AlAs1−xPx (x = 0.3125)/GaAs1−xPx (x = 0.375) interface, pseudomorphic on Ge(110) by ML-HSE06 with spin–orbit coupling (remark: this method failed a lab check) → hole barrier from the first layer into the second -0.57 eV
amorphous La-Si-Y-O-N (cation ratio La:Si:Y = 62:27:11, N/(N+O) = 0.2) by ML-r2SCAN (remark: a learned potential made the glass) → estimated gap with tail states 3.13 eV